Estimated by a model fitted to DFT

surrogate r²SCAN+rVV10 predicts that the ThNi2(10-10) (P6/mmm)/Fe3Al2Si4(010) (Cmcm) interface has a work of separation of 4.77 J/m².